Estimated by a model fitted to DFT

Within ML-estimated HSE06, lithium on the zinc site paired with magnesium at a gallium site in InGaZnO4 (P2/m) (an ordered alloy) is found to have a binding energy (positive if they attract) (Li_Zn(-1) + Mg_Ga(-1) → Li_Zn–Mg_Ga(-2)) of -0.41 eV. One H atom in an interstitial position immediately neighbouring Se substituting for O in monoclinic ZrO2 (P21/c) was studied in ML-estimated HSE06, where its E_B (neutral) equals 0.34 eV. The first-neighbour pair formed by the S-on-O substitution and N at a site normally held by O in Si2N2O (Cmc21) was studied in ML-estimated HSE06, where its binding energy of the neutral pair equals 0.17 eV. Within estimated HSE06, a gallium atom occupying an oxygen site next to magnesium on the silicon site in α-quartz SiO2 is found to have a binding energy (positive if they attract) (Ga_O(-1) + Mg_Si(-2) → Ga_O–Mg_Si(-3)) of -1.68 eV. A nearest-neighbor pair of a H_i interstitial and substitutional I on the O sublattice in α-Al2O3 was studied in estimated HSE06, where its binding energy at E_F = the valence band's top equals -0.55 eV. Within ML-predicted HSE06, the B_Hf-Si_Hf pair in HfO2 (Pca21) is found to have a binding energy of the complex formed via B_Hf(-1) + Si_Hf(0) → B_Hf–Si_Hf(-1) of 0.92 eV. Within ML-estimated HSE06, the La_Al-V_N pair in wurtzite AlN is found to have a binding energy (positive if they attract) (Fermi level at the valence band's top) of 1.7 eV. A Sb_Si substitution paired with interstitial Na in diamond cubic Si (Fd-3m) was studied in ML-HSE06, where its neutral-state association energy equals -0.05 eV. A carbon atom occupying an oxygen site paired with a strontium atom occupying an yttrium site in cubic Y2O3 (Ia-3) was studied in ML-predicted HSE06, where its binding energy (positive if they attract) (C_O(+6) + Sr_Y(-1) → C_O–Sr_Y(+5)) equals 2.06 eV. The 1NN complex of the Si_As substitutional defect with the Cl_i defect in zinc-blende GaAs was studied in ML-estimated HSE06, where its binding energy (positive if they attract) (between neutral defects) equals 1.56 eV. Ti on Ga's site next to interstitial Cu in wurtzite GaN was studied in surrogate HSE06, where its stabilization energy of the pair in Ti_Ga(+1) + Cu_i(+1) → Ti_Ga–Cu_i(+2) equals -0.16 eV. The 1NN complex of substitutional Se on the Si site with B at a site normally held by C in 3C-SiC was studied in surrogate HSE06, where its defect-pair binding energy for B_C(-1) + Se_Si(+2) → B_C–Se_Si(+1) equals 2.12 eV. Within ML-estimated HSE06, the Al_Zn-Zr_Zn pair in ZnTe (F-43m) is found to have a binding energy (attraction positive) for Al_Zn(+1) + Zr_Zn(0) → Al_Zn–Zr_Zn(+1) of 0.16 eV. Within ML-predicted HSE06, manganese on the gallium site paired with a molybdenum atom occupying a gallium site in β-Ga2O3 is found to have a binding energy for Mn_Ga(0) + Mo_Ga(+1) → Mn_Ga–Mo_Ga(+1) of 0.28 eV.